Calculated results with some random noise added

Formula; Symmetry; Case; Theory; Remark; Result
TiO2; -; -5 state of La on Ti moving with a neighbouring V_Ti, anatase; approximate HSE06; -; energy barrier for diffusion (excluding formation) (along [1 0 0]) 2.34 eV
MgO; Fm-3m; Na migration by the interstitial mechanism, rock-salt, charge +1; approximate HSE06; -; migration barrier (in all three dimensions) 0.25 eV
Y3Al5O12; -; interstitially diffusing Ca in the +2 charge state, garnet; approximate HSE06; -; activation energy for migration (in all three dimensions) 1.08 eV
GaAs; F-43m; Mn atom at an interstitial site in charge state +1, zinc-blende, unpaired electrons: 4; approximate HSE06; -; hopping barrier for long-range diffusion (in all three dimensions) 0.32 eV
Ga2O3; -; Zr(Ga) diffusing via V(Ga) with charge -2, β-phase; approximate r2SCAN; r2SCAN's barrier changed by -0.36 eV from the smaller supercell to the larger, so it may not be converged in the cell's size; energy barrier for diffusion (excluding formation) (along [0 1 0]) 2.14 eV
orthorhombic Si2N2O; -; interstitially diffusing Au, q = -1; approximate r2SCAN; -; migration barrier (along [0 0 1]) 0.27 eV
SiC; -; Pt on interstitial sites [0], 3C; approximate HSE06; -; migration enthalpy (in all three dimensions) 2.08 eV
AlN; P63mc; mobile interstitial Be in the +2 charge state, wurtzite; approximate r2SCAN; The lowest form's or the saddle's largest moves, in the smaller cell and then in HSE06, add up to over 0.8 Å, so HSE06's value is less sure; migration energy (within the (0 0 1) plane) 0.69 eV
polar orthorhombic HfO2; -; Fe interstitial with charge +3, unpaired electrons: 1; approximate r2SCAN; "If the spin changes on the way, to 5 unpaired electrons, the barrier in r2SCAN could be as low as 2.20 eV; If the spin changes on the way, to 5 unpaired electrons, the barrier in HSE06 could be as low as 2.04 eV; If the spin changes on the way, to 3 unpaired electrons, the barrier in r2SCAN in the smaller cell could be as low as 2.30 eV"; diffusion barrier (along [0 0 1]) 2.93 eV
Sc2O3; -; Pd_i in the 0 charge state, bixbyite; approximate r2SCAN; -; long-range migration barrier (in all three dimensions) 1.06 eV
SiO2; -; +1 state of interstitial Pd, α-quartz, unpaired electrons: 1; approximate r2SCAN; -; energy barrier for diffusion (excluding formation) (along [0 0 1]) 0.01 eV
GeO2; P3121; mobile interstitial Na, q = +1, α-quartz; approximate HSE06; 1 of the search's elastic bands or relaxations gave no result, which could hide a lower path; kinetic barrier to long-range diffusion (along [0 0 1]) 0.78 eV
ZnO; -; interstitial Ta atoms, q = +3, wurtzite; approximate HSE06; "In r2SCAN a form with the displaced host atom further from the guest, or the host further rearranged, lies up to 0.6 eV below the lowest compact form; In r2SCAN, at the highest saddle, a mostly filled level lies 0.18 eV above the host's conduction edge, so with that method's gap the defect may not hold this charge there"; diffusion barrier (within the (0 0 1) plane) 1.61 eV
Si3N4; -; interstitial Ge atoms, q = 0, β-phase; approximate HSE06; -; long-range migration barrier (along [0 0 1]) 0.04 eV
C; Fd-3m; Ga_C–V_C complex with charge -2, diamond-cubic, unpaired electrons: 1; approximate r2SCAN; r2SCAN's barrier changed by -0.39 eV from the smaller supercell to the larger, so it may not be converged in the cell's size; diffusion barrier (in all three dimensions) 8.1 eV
Cu; -; Zn_Cu bound to a nearest-neighbour Cu vacancy, fcc; approximate r2SCAN; -; migration enthalpy (in all three dimensions) 1.39 eV
Mo; Im-3m; N atom at an interstitial site, bcc; approximate r2SCAN; -; hopping barrier for long-range diffusion (in all three dimensions) 0.78 eV
ZrO2; P21/c; W(i) in charge state +6, monoclinic; approximate r2SCAN; "r2SCAN's barrier changed by -0.81 eV from the smaller supercell to the larger, so it may not be converged in the cell's size; The r2SCAN search in 96 sites also met a path whose top is at only about 2.0 eV"; activation energy for migration (along [1 0 1]) 1.97 eV
α-Al2O3; -; vacancy-assisted F on O sites (with V_O) carrying total charge +3; approximate r2SCAN; The guest and the vacancy have formal charges of one sign, so they may repel, and be kept together only by the definition; migration barrier (in all three dimensions) 1.23 eV
WSe2; P63/mmc; interstitial Pd diffusion, bulk 2H, charge 0; approximate r2SCAN; -; energy barrier for diffusion (excluding formation) (within the (0 0 1) plane) 0.93 eV
CaF2; Fm-3m; interstitial Co atoms, q = +2, fluorite-type, unpaired electrons: 3; approximate r2SCAN; By the program's test, r2SCAN's top is a crossing of two electronic states, and not a smooth saddle; long-range migration barrier (in all three dimensions) 2.65 eV
GaSb; F-43m; Mg_Ga–V_Ga pair in charge state -4, zinc-blende; approximate r2SCAN; "The guest and the vacancy have formal charges of one sign, so they may repel, and be kept together only by the definition; In r2SCAN a form with the empty site further from the guest, or the host further rearranged, lies up to 0.1 eV below the lowest compact form; The r2SCAN search in 128 sites also met a path whose top is at only about 1.6 eV"; hopping barrier for long-range diffusion (in all three dimensions) 1.74 eV
ZnS; F-43m; H in interstitial configuration carrying total charge +1, zinc-blende; approximate HSE06; -; rate-limiting migration barrier (in all three dimensions) 0.58 eV
ZnSe; F-43m; interstitial Ta atom [+2], zinc-blende, unpaired electrons: 3; approximate HSE06; If the spin changes on the way, to 1 unpaired electrons, the barrier in r2SCAN could be as low as 1.30 eV; migration barrier (in all three dimensions) 1.25 eV
rhombohedral LiTaO3; -; interstitial C atoms carrying total charge -2; approximate r2SCAN; The lowest form's or the saddle's largest moves, in the smaller cell and then in HSE06, add up to over 0.8 Å, so HSE06's value is less sure; migration barrier (in all three dimensions) 1.27 eV
Al; Fm-3m; rhenium hopping via vacancies, fcc, on Al's site, paired with a vacancy of Al; approximate r2SCAN; The lowest form has the vacancy as far from the guest as the definition allows, so they may repel, and be kept together only by the definition; migration barrier (in all three dimensions) 2.82 eV
BN; P63/mmc; C migration by the interstitial mechanism, hexagonal, charge -2; approximate HSE06; -; rate-limiting migration barrier (within the (0 0 1) plane) 0.75 eV
ZrSiO4; I41/amd; interstitial Zn with charge +2, zircon-type; approximate r2SCAN; -; migration enthalpy (along [0 0 1]) 0.27 eV
Cu2O; -; interstitial Ar atom [0], cuprite; approximate r2SCAN; -; migration barrier (in all three dimensions) 0.39 eV
Si; Fd-3m; vacancy-mediated Sb diffusion, diamond-cubic, on Si's site, paired with a vacancy of Si, charge -1; approximate HSE06; -; migration barrier (in all three dimensions) 0.48 eV
crystalline InGaZnO4, with Ga and Zn ordered in rows; -; Fe_i carrying total charge +3, unpaired electrons: 5; approximate r2SCAN; -; activation energy for migration (along [0 1 0]) 1.78 eV
Ti; P63/mmc; fluorine migration by the interstitial mechanism, hcp; approximate r2SCAN; -; diffusion barrier (in all three dimensions) 1.6 eV